Machine-learning estimates, not calculations

SiC [F-43m], As migration by the interstitial mechanism, 3C, charge -1 by ML-r2SCAN => activation energy for migration 1.83 eV